A fitted model's guesses for real and hypothetical materials.

With ML-r2SCAN+rVV10, we obtain for CuMn5Te8 (space group F-43m) a predicted energy band gap of 0.00 eV. With ML-r2SCAN+rVV10, we obtain for the triclinic BiSe<sub>2</sub>Br<sub>4</sub>(-111) surface (space group P-1) (from the bulk band edges) an ionization potential (IP) of 6.71 eV. Calculations on Hf4PNi5 (space group P4/mmm) with ML-r2SCAN meta-GGA yield a modulus of rigidity of 51 GPa. With ML-r2SCAN meta-GGA, we obtain for amorphous SiO2/HfO2 with an oxide layer of 75% B and 25% V (remark: a learned potential made the glass; this method failed a lab check; the HfO2 is largely crystalline) a Vth change of -0.163 V.